# ML estimates for real and hypothetical materials (not simulated directly)

ML-r²SCAN+rVV10 with HSE06 band edges gives the cubic SrTe(100)/tetragonal BaO<sub>2</sub>(001) heterojunction a VBO (SrTe − BaO<sub>2</sub>) of 1.73 eV.
an ML model of a dielectric-dependent hybrid+SOC predicts that the β-(Al<sub>0.75</sub>Ga<sub>0.25</sub>)<sub>2</sub>O<sub>3</sub>/β-(Al<sub>0.625</sub>Ga<sub>0.375</sub>)<sub>2</sub>O<sub>3</sub> heterojunction on a (001) β-Ga<sub>2</sub>O<sub>3</sub> substrate (remark: this method failed a lab check) has a VBO (β-Al<sub>1.5</sub>Ga<sub>0.5</sub>O<sub>3</sub> − β-Al<sub>1.25</sub>Ga<sub>0.75</sub>O<sub>3</sub>) of -0.08 eV.
ML-r²SCAN+rVV10 on a learned potential's paths predicts that diffusion of interstitial magnesium in ordered MgTe<sub>0.25</sub>Se<sub>0.75</sub> (P-43m, cubic) (ion charge: 2, path: the easiest) has a migration barrier of 0.77 eV.
ML-r²SCAN+rVV10 gives an antiperovskite Sr<sub>3</sub>BiN(110)/ferroelectric orthorhombic HfO<sub>2</sub>(100) stack (remark: this method failed a lab check) an ideal work of separation (W<sub>sep</sub>) of 0.83 J/m2.
ML-r²SCAN+rVV10 with HSE06 band edges predicts that tetragonal AgAlSe<sub>2</sub>(110) covered by L21 Co<sub>2</sub>FeAl(110) (remark: this method failed a lab check) has a Schottky barrier Φ<sub>n</sub> of 0.48 eV.
an ML model of a dielectric-dependent hybrid+SOC predicts that β-Al1.5Ga0.5O3/β-Al1.25In0.25Ga0.5O3 on β-Ga2O3(001) (remark: this method failed a lab check) has a CBO (β-Al<sub>1.25</sub>In<sub>0.25</sub>Ga<sub>0.5</sub>O<sub>3</sub> − β-Al<sub>1.5</sub>Ga<sub>0.5</sub>O<sub>3</sub>) of -0.60 eV.
ML-r²SCAN+rVV10 gives Bi<sub>2</sub>Pt<sub>2</sub>Cs (I4/mmm, tetragonal) an estimated band-gap energy of 0.00 eV.
ML-r²SCAN predicts that Hf<sub>3</sub>Sc<sub>2</sub>Ge (Pmm2, orthorhombic) has a shear modulus of 53 GPa.